Values estimated by a neural network for materials that may not exist (not calculations).

amorphous Sn0.48Zn0.38W0.14O1.76 / ML-r2SCAN+rVV10 (remark: a learned potential made the glass) / mass density ρm 6.44 g cm⁻³
amorphous Ni0.49Ti0.3N0.21 / ML-r²SCAN (remark: a learned potential made the glass) / mass density ρm 6.80 g cm⁻³